Properties predicted by machine learning for possibly hypothetical materials:

Calculations on CsFrHBr₃ (space group No. 63) with ML-r2SCAN+SOC yield a r2SCAN gap with SOC of 4.50 eV.
Calculations on Ba₂Sc₂O₂Te₃ (space group No. 12) with ML-r2SCAN+SOC yield a r2SCAN gap with SOC of 1.09 eV.